Output of a DFT surrogate for possibly hypothetical materials

[ML-r2SCAN] NaLi3Pr2TaPO10 (P-1) (remark: without LO-TO splitting): highest phonon wavenumber at q = 0 (without LO–TO splitting) = 997 cm⁻¹
[ML-r2SCAN] Ta₄Sr₉Ba₈O₂₇ (No. 165): formation enthalpy = -3.14 eV/atom
[ML-r2SCAN] amorphous SiO₂–HfO₂ dielectric stack incorporating an interlayer of phosphorus oxide (remark: a learned potential made the glass; this method failed a lab check; the HfO2 is largely crystalline): shift in threshold voltage = -0.478 V
[ML-r2SCAN] BaSrSiCl2O3 (P-1): r2SCAN-BTE orientationally averaged lattice thermal conductivity at 300 K in the isotopically pure limit = 0.91 W m⁻¹ K⁻¹
[ML-RPBE] Pb₆Bi₁₂YO₁₄Se₆ (No. 99), (001)-oriented surface: ΔE_CO* (RPBE) = -0.21 eV
[ML-r2SCAN+rVV10] In₂LiBr₇ (No. 2), (101)-oriented surface: surface energy = 0.15 J m⁻²
[ML-r2SCAN+rVV10] ML HfSe₂ on a Hf(101̄0) electrode: rigid work of separation = 1.98 J m⁻²
[ML-r2SCAN] In impurity in Ru at T = 600 K: GB segregation free energy = -0.74 eV